Estimates from a network trained on simulations for real and hypothetical materials:

According to ML-r2SCAN+rVV10, the (111) surface of strontium niobium oxide (Sr₂NbO₄) (No. 139) has an electron work function of 2.6 eV.
At the ML-r2SCAN+rVV10 with HSE06 band edges level, wurtz-stannite Cu₂ZnSiS₄(010) on cubic CaSe(100) shows a valence band offset (film relative to the substrate) of -0.2 eV.
At the ML-RPBE level, the (100) surface of manganese niobium nitride (Mn₆NbN₈) (No. 225) shows an E_ads(H) from RPBE of -0.5 eV.
According to ML-DD-RSH-CAM, fluorine on the antimony site in Nb₃Sb₂Te₅ (No. 221) (remark: further charges may be stable) has a (1+/0) CTL above the VBM of 0.4 eV.
According to ML-r2SCAN with HSE06 band edges, aluminum on the silicon site in SiC (No. 156) (remark: further charges may be stable) has a (0/1-) CTL above the VBM of 0.4 eV.
According to ML-HSE06, K₃AsSe₃ (No. 198) has a predicted bandgap energy of 3.1 eV.
At the ML-r2SCAN+rVV10 level, the (100) surface of CaAlF5 (C2/c) shows a surface energy of 0.6 J m-2.
According to ML-r2SCAN+rVV10, BaSbO₂Br (No. 63) (remark: without LO-TO splitting) has an ω_max(Γ) of 597 cm⁻¹.
At the ML-RPBE level, the (001) surface of In₈Ag₂P₇Sb₃ (No. 8) shows an E_ads(H) from RPBE of 0.2 eV.
According to ML-r2SCAN, the (10-11) surface of Tb2FeNi3 (P63/mmc) has a surface energy of 1.6 J m-2.
According to ML-DD-RSH-CAM, a strontium vacancy in strontium tin nitride (Sr₄SnN₄) (No. 2) (remark: further charges may be stable) has a (1+/0) CTL above the VBM of 1.1 eV.
At the ML-r2SCAN level, Ag2Mg2TeO6 (C2/m) shows a static relative permittivity of 7.
At the ML-r2SCAN level, the (001) surface of Sr3RhSn3 (C2/m) shows an electron work function of 2.9 eV.
According to ML-r2SCAN+rVV10, a dilute Bi solute in Sn (R-3m) has a ΔH_sol (elemental solute reference) of 0.3 eV.
At the ML-r2SCAN level, amorphous TeLaAlOx (Te:La:Al = 80:15:5) (remark: a learned potential made the glass) shows a formation energy E_f of -1.8 eV atom⁻¹.
According to ML-r2SCAN, calcium hafnium thorium nitride (Ca₃HfTh₂N₆) (No. 12) has a static relative permittivity of 63.